Estimates, from a fitted model

Columns: ML-estimated forbidden gap [electron volts]; ML-estimated Debye temperature [K]
Cs2Tl2IrPtI12, 1.3 98.1
HgBrF, 3.0 136
Ca0.2Sr0.8GeO3, 4.8 446
GeInSe, 1.0 203
Al13Na3S21, 3.8 333
Cs3Nb1.88V0.12AsSe11, 1.3 149
Yb0.96Fe0.04O66, 3.1 203
Cs2WCl5.39O0.61, 1.2 139
Ag2S4GeZn, 2.5 254
Cu0.3Zn0.7NiS4N4, 1.8 269
Ba4Ge3Te9Cl2, 1.0 158
Fe0.96Ba0.04Au3O6, 1.5 281
Y0.1Mg0.89Sb0.11Te0.9, 2.0 224
Dy3GaFe0.95Ni0.05S7, 1.4 286
Li2In0.4Ga1.6SiS6, 3.8 322
Rb3Li(MoO4)2, 4.6 233